amorphous Ti95Cu5 oxynitride with 30% N was studied in ML-r2SCAN (remark: a learned potential made the glass), where its ε(0) equals 35.3. Within ML-r2SCAN+rVV10 with HSE06 band edges, calcium chloride (010)/copper aluminum disulfide (110) is found to have a band offset VBM(CaCl2) − VBM(CuAlS2) of -2.70 eV.